According to ML-r2SCAN, Pt2Nb8O15 (113) (space group C2/c) has a workfunction of 4.35 eV.

According to ML-r2SCAN+U, CsK3Fe4Si4O16 (space group P21) has an E_f of -2.44 eV atom⁻¹.

At the ML-r2SCAN+U level, CaV2O4 (space group P1) shows an effective mass of electrons of 15.4 m0.

At the ML-r2SCAN level, W9Re (111) (space group P4/mmm) shows a surface energy γ of 3.64 J m⁻².

At the ML-r2SCAN level, the GaSb(100)/HfB2 interface shows an interface energy E_int of 2.21 J m⁻².

According to ML-r2SCAN+rVV10, SnVSbO6 (space group P-31c) has a bulk elastic modulus of 205 GPa.

At the ML-r2SCAN level, Al5SbTe3O18 (001) (space group Cmm2) shows a surface energy γ of 1.29 J m⁻².

At the ML-r2SCAN and PBEsol level, alpha-gadolinium sesquisulfide shows an ε_s of 20.3.

According to ML-r2SCAN, BaCu4SnAs2 (space group P4/mmm) has an E_f of -0.34 eV atom⁻¹.

According to ML-r2SCAN+rVV10, the Re(10-10)/PtSe2 monolayer contact has a work of separation without relaxation of 3.55 J m⁻².

At the ML-HSE06 level, BaMn2O5 (space group Pmmn) shows an electronic part of the relative permittivity (ε_el) of 4.81.

At the ML-r2SCAN level, CsRb2KV2O7 (space group P21/m) shows an electronic part of the relative permittivity (ε_el) of 2.82.

According to ML-r2SCAN+rVV10, NbZnSiAgS4 (space group P21/c) has an average LTC at 300 K excluding isotope scattering, from r2SCAN Boltzmann transport calculations of 2.92 W/(m K).

At the ML-HSE06 + spin-orbit coupling level, the InxGa1−xSb (x = 0.1875)–InxGa1−xAs (x = 0.875) heterointerface on GaSb(001) (remark: this method failed a lab check) shows a valence-band edge of the first layer above that of the second layer of 0.60 eV.

According to ML-HSE06 + spin-orbit coupling, the GaAs–Zn0.5625Mg0.4375S0.125Se0.875 heterointerface on GaAs(001) (remark: this method failed a lab check) has a conduction-band edge of the second layer above that of the first layer of 0.21 eV.

At the ML-r2SCAN+rVV10 with HSE06 band edges level, Zn in an interstitial position in scandium bromide (space group P63/m) (in the growth that favours it most) (remark: further charges may be stable) shows a formation energy with the Fermi level at midgap of -0.07 eV.

At the ML-r2SCAN with hybrid band edges level, amorphous Dy0.8Hf0.2O1.6 on monolayer MoSe2 (remark: a learned potential made the glass; this method failed a lab check; 4f levels left out) shows a conduction-band edge of the insulator above that of the semiconductor of 2.90 eV.

At the ML-PBEsol level, YRuGe (space group P-62m) shows a ρ(300 K) of 84 μΩ-cm.

According to ML-r2SCAN with HSE06 band edges, an O dopant on a F site in FeRuF6 (space group R-3c) (in the growth that favours it most) (remark: further charges may be stable) has a formation energy with the Fermi level at midgap of 1.06 eV.

At the ML-r2SCAN+rVV10 level, K2PuSbTe4 (space group P2/m) (remark: without LO-TO splitting) shows a highest phonon wavenumber at q = 0 (without LO–TO splitting) of 160 1/cm.

At the ML-r2SCAN level, Rb2HfF6 (space group C2/c) (at 300 K) shows a lattice thermal conductivity without isotope scattering of 1.14 W/(m K).

According to ML-r2SCAN, amorphous Sb oxynitride with 40% N (remark: a learned potential made the glass) has a formation energy per atom (ΔE_f) of -1.06 eV atom⁻¹.

According to ML-r2SCAN, NbIr2Zn (space group I4/mmm) has an E_f of -0.59 eV atom⁻¹.

At the ML-HSE06 level, amorphous As60La25Ta11Ti4 oxide (remark: a learned potential made the glass) shows an estimated band gap E_g including band-tail states of 4.77 eV.

At the ML-r2SCAN+rVV10 with HSE06 band edges level, a film of tetragonal TiAl(101) on cubic GaP(100) (remark: this method failed a lab check) shows a Schottky barrier Φ_n of 1.47 eV.

At the ML-r2SCAN level, Ba2Pd2In (100) (space group C2/c) shows a workfunction of 2.33 eV.

At the ML-r2SCAN level, amorphous As oxynitride with 60% N (remark: a learned potential made the glass) shows a static relative permittivity of 11.5.

At the ML-r2SCAN+rVV10 level, SnC2O6 (201) (space group P42/mnm) shows a surface energy γ of 0.67 J m⁻².

At the ML-r2SCAN+U level, SrCaCoF6 (space group P-31c) shows a hole mass of 43 m0.

At the ML-r2SCAN level, YMgAuO3 (space group C2/m) shows a shear modulus G of 41.2 GPa.

At the ML-r2SCAN with HSE06 band edges level, an Al dopant on a C site in CP2O7 (space group P63/m) (remark: further charges may be stable) shows an acceptor ionization energy (0/-) of 2.55 eV.

According to ML-r2SCAN with HSE06 band edges, a N dopant on an O site in Au3ScO6 (space group P-1) (remark: further charges may be stable) has an acceptor ionization energy (0/-) of 2.10 eV.